Within ML-DFT-PBEsol, Ba5Bi2OS in Cm is found to have a predicted band gap of 0.74 eV.
ErZr<sub>8</sub>Sc<sub>3</sub>O<sub>2</sub> in P-42m was studied in ML-r²SCAN+rVV10, where its E<sub>f</sub> equals -0.90 eV atom⁻¹.
Sr<sub>2</sub>SbF in P2<sub>1</sub>/c was studied in ML-DFT-HSE06, where its electronic dielectric constant equals 6.25.
NaMgSiO2(BO3) in I4 was studied in ML-DFT-r2SCAN, where its predicted band gap equals 5.37 eV.
Y3Ga on amorphous ZrO2 was studied in ML-DFT-r2SCAN (remark: a learned potential made the glass; this method failed a lab check), where its EWF equals 3.56 eV.
ScIn(GaO<sub>3</sub>)<sub>2</sub> in R-3 (temp. 300 K) was studied in ML-DFT-r2SCAN, where its κ<sub>L</sub> (isotopically pure) equals 10.1 W/(m·K).
Within ML-DFT-r2SCAN, the Li<sub>8</sub>As<sub>2</sub>Te (0 1 0) surface in Immm is found to have a surface energy σ of 0.47 J m⁻².
amorphous S<sub>0.81</sub>Te<sub>0.13</sub>Si<sub>0.06</sub> was studied in ML-DFT-r2SCAN (remark: a learned potential made the glass), where its ε<sub>s</sub> equals 7.50.
Ge on Er's site in Er2HfS5 in Pnma (in the growth that favours it most) was studied in ML-r²SCAN with HSE06 band edges (remark: further charges may be stable), where its defect formation energy E^f for a mid-gap Fermi level equals 1.13 eV.
Within ML-r²SCAN+U and HSE06, Ra<sub>3</sub>Nb<sub>2</sub>VO<sub>9</sub> in P-3m1 is found to have a static relative permittivity of 27.6.
Within ML-DFT-r2SCAN, Zn2P2S6 in R-3 is found to have a shear elastic modulus of 17.1 GPa.
Ca3MgCo8Sn8 in I4/mmm was studied in ML-r²SCAN, quasi-harmonic to first order, where its direction-averaged linear expansion coefficient α<sub>L</sub>(300 K) computed with the r2SCAN functional equals 14.6 ×10⁻⁶ K⁻¹.